Estimates, from a fitted model

# ML-estimated shear modulus [GPa]; ML-estimated thermal conductivity λ [W/(cm K)]; ML-estimated bulk modulus [GPa]
TiZnSb₂Pt₂, 46.2 0.0304 120
Cu₀.₄Ba₀.₆, 6.4 0.0191 15
HRuNbClO₄, 27.8 0.0306 46
ScAl2Ge2, 41.7 0.350 80
TaSbCr2O8, 115 0.065 190
Hf₄GaN₃, 121 0.135 230
Ti₂C (dititanium carbide), 79 0.353 160
Li16.37Na0.05Si4, 20.5 0.0188 28
LiCaF₃, 44.1 0.0376 75
GeB₃, 122 0.351 140
V2Ga0.91Al19.29, 46.1 0.175 90
Co₂MnSn₀.₁₁Sb₀.₈₉ (Fm3̄m), 72 0.307 160
Mn₃Al₂Si₃Bi₂O₁₅, 61 0.0195 110
Zr₃Ge₀.₈Si₀.₂C₂, 115 0.243 170
C₉.₉₅N₀.₀₅H₈, 5.4 0.057 9
Be₀.₈Mn₀.₂GeP₂, 52 0.110 80
EuCo₁.₇Ni₀.₃As₂, 42.6 0.087 56
BaMoF₆, 21.3 0.0173 42
Cd0.3Mg2.7Nd1.4925Bi0.4975Te0.01, 27.3 0.0386 47
Ta3C4, 202 0.220 300
CaGa₂SO₇, 37.6 0.0223 80
GeMo₅Se₂, 66 0.068 150
Sm₂Cd₃Ag₉P₇, 32.6 0.0336 80
Ge₁.₇₁Si₁.₂₉Eu, 43.9 0.104 69